Machine-learning estimates, not calculations

Crystal & Theory & Separation work [J/m^2] \\
\hline
Pnma PtSi(100) on Pm-3m Cu3Au(100) & estimated r2SCAN+rVV10 & 3.35 \\
tetragonal HfSiS(001)/hexagonal NbSe2(0001) interface & estimated r2SCAN+rVV10 & 0.35 \\